Estimated by a model fitted to DFT

| Compound | Functional | Interface separation energy [J m⁻²] |
|---|---|---|
| hexagonal NbB2 (0001) on a delafossite PtCoO2 (0001) substrate | estimated r2SCAN+rVV10 | 7.03 |